Neural-network predictions for real and hypothetical materials (not simulated directly).

SrMg<sub>4</sub>Be<sub>3</sub>HgO<sub>9</sub> in #64 | ML-r2SCAN+rVV10 | bulk modulus B<sub>0</sub> 153 GPa
SiBr<sub>2</sub>I in #14 | ML-r2SCAN+rVV10 | bulk modulus B<sub>0</sub> 8.3 GPa
Cs<sub>2</sub>Hg in #164 | ML-r2SCAN | bulk modulus B<sub>0</sub> 8.0 GPa
LaCu<sub>9</sub>Sn<sub>4</sub> in #140 | ML-r2SCAN | bulk modulus B<sub>0</sub> 112 GPa
P<sub>2</sub>O<sub>5</sub> (diphosphorus pentoxide) in #82 | ML-r2SCAN | bulk modulus B<sub>0</sub> 40.9 GPa
Fr2IrCl6 in P4/mmm | ML-r2SCAN+rVV10 | bulk modulus B<sub>0</sub> 17.0 GPa
CaNi<sub>5</sub>P<sub>2</sub> in #6 | ML-r2SCAN | bulk modulus B<sub>0</sub> 155 GPa
Hf<sub>2</sub>CuSeO<sub>4</sub> in #146 | ML-r2SCAN | bulk modulus B<sub>0</sub> 139 GPa
BaZn<sub>4</sub>Co<sub>3</sub>F<sub>16</sub> in #146 | ML-r2SCAN+U | bulk modulus B<sub>0</sub> 86 GPa
Sc<sub>11</sub>B<sub>3</sub>Se<sub>21</sub> in #13 | ML-r2SCAN+rVV10 | bulk modulus B<sub>0</sub> 53 GPa
Al<sub>5</sub>Pt<sub>10</sub>Si<sub>16</sub> in #216 | ML-r2SCAN | bulk modulus B<sub>0</sub> 162 GPa
Li<sub>2</sub>Ca<sub>2</sub>Y<sub>2</sub>GeO<sub>8</sub> in #36 | ML-r2SCAN | bulk modulus B<sub>0</sub> 103 GPa
Ca<sub>3</sub>TiO<sub>5</sub> in #123 | ML-r2SCAN | bulk modulus B<sub>0</sub> 118 GPa
BiGaTa<sub>2</sub>O<sub>8</sub> in #8 | ML-r2SCAN | bulk modulus B<sub>0</sub> 143 GPa
CdMnO<sub>3</sub> in #62 | ML-r2SCAN+U | bulk modulus B<sub>0</sub> 204 GPa
PaOs<sub>2</sub> in #36 | ML-r2SCAN | bulk modulus B<sub>0</sub> 249 GPa
RhMg in Pm-3m | ML-PBEsol | bulk modulus B<sub>0</sub> 138 GPa
Fe<sub>2</sub>NbRe in #225 | ML-r2SCAN | bulk modulus B<sub>0</sub> 223 GPa
Sr<sub>3</sub>Ag<sub>2</sub>Bi<sub>4</sub> in #12 | ML-r2SCAN+rVV10 | bulk modulus B<sub>0</sub> 39.9 GPa
Sc<sub>5</sub>P<sub>4</sub>Se in #139 | ML-r2SCAN | bulk modulus B<sub>0</sub> 100 GPa
BaSrNiH4Br2 in P4/nmm | ML-r2SCAN | bulk modulus B<sub>0</sub> 34.0 GPa
Ag<sub>7</sub>NiF<sub>12</sub> in #131 | ML-r2SCAN | bulk modulus B<sub>0</sub> 71 GPa
Fe(ClO<sub>3</sub>)<sub>2</sub> in #14 | ML-r2SCAN+U+rVV10 | bulk modulus B<sub>0</sub> 24.9 GPa
CaLaMg<sub>4</sub>Co<sub>2</sub> in #38 | ML-r2SCAN | bulk modulus B<sub>0</sub> 41.5 GPa
Ba<sub>3</sub>Ca<sub>2</sub>As<sub>4</sub> in #12 | ML-r2SCAN+rVV10 | bulk modulus B<sub>0</sub> 38.0 GPa
Mn<sub>2</sub>RhPt<sub>9</sub> in #123 | ML-r2SCAN | bulk modulus B<sub>0</sub> 237 GPa
Cs<sub>4</sub>UPaSe<sub>6</sub> in #22 | ML-r2SCAN+rVV10 | bulk modulus B<sub>0</sub> 26.6 GPa
Ca2Ni2Pd in Immm | ML-r2SCAN | bulk modulus B<sub>0</sub> 78 GPa
DyCoGa<sub>5</sub> in #123 | ML-r2SCAN | bulk modulus B<sub>0</sub> 98 GPa
MgCu<sub>5</sub>NiAu<sub>2</sub> in #63 | ML-r2SCAN | bulk modulus B<sub>0</sub> 144 GPa
Gd<sub>8</sub>CdSn<sub>2</sub>Au<sub>5</sub>O<sub>22</sub> in #99 | ML-r2SCAN | bulk modulus B<sub>0</sub> 132 GPa
KBa2HfTaO7 in P4/nmm | ML-r2SCAN+rVV10 | bulk modulus B<sub>0</sub> 115 GPa